Machine-learning estimates, not calculations

We ran ML-estimated HSE06 on Al on Hf's site next to Lu on Hf's site in monoclinic HfO2 in P21/c and found that its complex binding energy for total charge -2 is -0.01 eV.
When B substituting for Zr next to F replacing an O atom in HfZrO4 in Pc (an ordered alloy) is calculated with estimated HSE06, the Fermi-level-dependent binding energy at the conduction band's bottom is 0.93 eV.
We ran surrogate HSE06 on Fe on Ga's site next to Si on O's site in monoclinic Ga2O3 and found that its binding energy (positive if they attract) (Fe_Ga(0) + Si_O(+4) → Fe_Ga–Si_O(+4)) is 0.3 eV.
We ran estimated DFT-HSE06 on substitutional vanadium on the silicon site neighboring substitutional vanadium on the silicon site in 4H-SiC in P63mc, hexagonal and found that its binding energy (positive if they attract) (Fermi level at the conduction band's bottom) is -0.22 eV.